La3Zn2 (10-11) surface [R-3]
functional: an ML model of the study of adsorption in HSE06 (starting from r2SCAN+rVV10's structures)
O adsorption energy (HSE06): -3.0 eV